Predictions of a model fitted to DFT (not simulated directly)

crystal	method	remark	estimated Tauc band gap [eV]
amorphous Ti27W25Zr25Hf23 oxide	ML-r2SCAN with HSE06's shift	a learned potential made the glass; this method failed a lab check	4.12
amorphous Hf67Zr33 oxynitride with 80% N	ML-r2SCAN with HSE06's shift	a learned potential made the glass; this method failed a lab check	2.75